# Values estimated by a neural network for real and hypothetical materials

Calculations on the junction between Ge and Ga$_{0.5}$Al$_{0.5}$As, (001) orientation, at the in-plane lattice constant of GaAs with ML-HSE06 + SOC (remark: this method failed a lab check) yield a valence band discontinuity ΔE$_{v}$ (positive if higher in Ge) of 0.90 eV.
With ML-HSE06 + SOC, we obtain for the junction between In$_{0.25}$Al$_{0.5}$Ga$_{0.25}$N and In$_{0.0625}$Al$_{0.375}$Ga$_{0.5625}$N, (0001) orientation, at the in-plane lattice constant of AlN (remark: this method failed a lab check) a valence band discontinuity ΔE$_{v}$ (positive if higher in In$_{0.25}$Al$_{0.5}$Ga$_{0.25}$N) of 0.18 eV.
With ML-HSE06 + SOC, we obtain for GaSb/In0.1875Al0.1875Ga0.625As on InP(110) (remark: this method failed a lab check) a valence band discontinuity ΔE$_{v}$ (positive if higher in GaSb) of 0.92 eV.
With ML-HSE06 + SOC, we obtain for the junction between AlP$_{0.0625}$As$_{0.9375}$ and In$_{0.5}$Al$_{0.5}$As$_{0.4375}$P$_{0.5625}$, (001) orientation, at the in-plane lattice constant of GaAs (remark: this method failed a lab check) a valence band discontinuity ΔE$_{v}$ (positive if higher in AlAs$_{0.9375}$P$_{0.0625}$) of -0.14 eV.